According to ML-r2SCAN with HSE06's shift, amorphous La57Ag39Al4 oxynitride with 12% N (remark: a learned potential made the glass; this method failed a lab check) has a predicted Tauc gap of 2.8 eV.

At the ML-r2SCAN meta-GGA level, HfAgKSeS₂ (space group P2₁/m, No. 11) shows an electron effective mass of 0.8 electron masses.

According to ML-HSE06 + spin-orbit coupling, In₀.₃₇₅Ga₀.₆₂₅As₀.₈₇₅Sb₀.₁₂₅/InₓAl₁₋ₓAs (x = 0.375), coherently strained to (001)-oriented In₀.₃₇₅Ga₀.₆₂₅As (remark: this method failed a lab check) has an electron barrier from the first layer into the second of 0.7 eV.

According to ML-r2SCAN meta-GGA, the (112) surface of ZrTi4C5 (space group C2/m) has an adsorption energy of O by r2SCAN of -0.4 eV.

According to ML-r2SCAN meta-GGA, the Pb₂GeS₄ (101) surface (space group I4̄2m, No. 121) has an ionization energy of 5.5 eV.

At the ML-r2SCAN meta-GGA level, a V₃Ge/6H-SiC(0001) Schottky junction shows an interface energy of 1.9 J/m².

According to ML-r2SCAN+rVV10, the NiAl(110)/CaF₂(110) interface (remark: this method failed a lab check) has a work of separation of 0.6 J/m².

At the ML-r2SCAN meta-GGA level, an amorphous SiO₂–HfO₂ dielectric stack incorporating a layer of Ac–Sm–O with cation fractions of 50% Ac and 50% Sm (remark: a learned potential made the glass; this method failed a lab check; the HfO2 is largely crystalline) shows a threshold shift of -0.56 V.

According to ML-r2SCAN meta-GGA, Ca₄SeS₅ (space group Imma, No. 74) has a formation energy of -1.9 eV per atom.

According to ML-r2SCAN+rVV10, C₂₂H₁₆N₂O₈ (space group P1̄, No. 2) has a predicted band gap of 2.3 eV.

At the ML-r2SCAN meta-GGA level, HgGa₂MgSr₂P₈ (space group C2/c, No. 15) (T = 300 K) shows an isotopically pure lattice thermal conductivity of 1.8 W/(m K).

According to an ML model of a dielectric-dependent hybrid + spin-orbit coupling, β-Al1.25In0.5Ga0.25O3/β-Al1.5Ga0.5O3 on β-Al0.5In0.25Ga1.25O3(010) (remark: this method failed a lab check) has an electron barrier from the first layer into the second of 1.0 eV.

At the ML-r2SCAN+rVV10 level, Ba₂Cs₃I₅Cl₂ (space group I4/mmm, No. 139) shows a hole mass of 3 m_e.

According to ML-r2SCAN meta-GGA, the Ba–Ag antisite pair in AgBa₆N₃ (space group P2₁/m, No. 11) (charge: 0) has an energy to exchange two nearby atoms of 1.8 eV.

At the ML-r2SCAN with HSE06 band edges level, Sc on Ta's site in YTaO4 (space group C2/c) (in the growth that favours it most) (remark: further charges may be stable) shows a formation energy with Fermi level in mid gap of -0.1 eV.

At the ML-r2SCAN+rVV10 level, CsPb₂Si₂O₆F (space group P6₃/mmc, No. 194) (remark: without LO-TO splitting) shows a highest zone-center phonon of 1089 cm⁻¹.